At the ML-HSE06 hybrid DFT level, Ca1 Cl8 Mn3 in P-4, tetragonal shows an optical dielectric constant of 2.92. At the ML-HSE06 hybrid DFT level, CsPbIBr2 in Pnma shows an optical dielectric constant of 4.23. At the ML-HSE06 hybrid DFT level, B1 Nd1 O5 Sn1 in P2_1/c, monoclinic shows an optical dielectric constant of 3.55. According to ML-r2SCAN and r2SCAN+rVV10, Ac1 Ag1 Ba1 Te3 in Cmcm, orthorhombic has an optical dielectric constant of 7.17. According to ML-r2SCAN and r2SCAN+rVV10, C6H15BrN3NaO3 in P31c, trigonal has an optical dielectric constant of 2.53. At the ML-HSE06 hybrid DFT level, Co1 Mn2 O5 in Cc, monoclinic shows an optical dielectric constant of 7.17. At the ML-PBEsol+U, on the structure from r2SCAN+rVV10 level, Ca1 Se4 Sn1 Tl2 in I-42m, tetragonal shows an optical dielectric constant of 8.4. According to ML-r2SCAN meta-GGA, ordered Sn0.25Ge2.75N4 in Pm, monoclinic has an ε_elec from r2SCAN of 5.07. At the ML-r2SCAN meta-GGA level, B2SbP in I-42d shows an ε_elec from r2SCAN of 10.6. At the ML-HSE06 hybrid DFT level, Bi2CrO6 in Aea2 shows an optical dielectric constant of 5.48. At the ML-HSE06 hybrid DFT level, Ga2 Li3 O6 Tl1 in Cmc2_1, orthorhombic shows an optical dielectric constant of 3.56. At the ML-r2SCAN+U+rVV10 and HSE06 level, ordered CsMo0.75W0.25P2O8 in P2_1, monoclinic shows an optical dielectric constant of 2.82. At the ML-HSE06 hybrid DFT level, Br2 O7 Ti1 in Cmc2_1, orthorhombic shows an optical dielectric constant of 3.67. At the ML-PBEsol+U level, Co4 Cr3 Nb2 Ni1 O21 Y4 in P1, triclinic shows an optical dielectric constant of 6.17. According to ML-r2SCAN meta-GGA, Ca2PrPaO6 in P21 has an ε_elec from r2SCAN of 3.94. According to ML-r2SCANh, Au4 O10 Ru1 Zr1 in C2/m, monoclinic has an optical dielectric constant of 6.95. At the ML-r2SCAN meta-GGA level, cadmium germanium arsenide in I-42d, tetragonal shows an optical dielectric constant of 14.9. According to ML-r2SCAN meta-GGA, ordered Cs0.25K0.75InH4S4 in P2_1, monoclinic has an ε_elec from r2SCAN of 3.33. According to ML-HSE06 hybrid DFT, Rb2Mn3O4 in C2/c has an optical dielectric constant of 3.48. At the ML-r2SCAN meta-GGA level, Ca4 N2 S9 in P-3c1, trigonal shows an ε_elec from r2SCAN of 4.95. At the ML-r2SCAN meta-GGA level, ScInS2 in R-3m shows an ε_elec from r2SCAN of 9.4. According to ML-r2SCAN meta-GGA, Ba2 O6 Th1 Ti1 in R-3, rhombohedral has an optical dielectric constant of 4.73. According to ML-HSE06 hybrid DFT, Al1 F4 Sr1 in I4/mcm, tetragonal has an optical dielectric constant of 2.15. At the ML-PBEsol+U level, As2 Ba2 Ir1 O15 Pt2 Ru1 in P4mm, tetragonal shows an optical dielectric constant of 8.6.